Machine-learning estimates, not calculations

Interstitial carbon (C_{i}) diffusion in ZnSe in F-43m (zinc-blende, q = 0) was studied in ML-predicted r2SCAN, where its migration barrier equals 1.03 eV.
Cl on O's site next to Sn on Al's site in alpha-Al2O3 in R-3c was studied in ML-HSE06, where its association energy for neutral defects (positive means attraction) equals 3.39 eV.